Values estimated by a neural network

Within ML-r2SCAN meta-GGA, PtSn2 on SiGe(110) is found to have an interface energy of 0.7 J/m².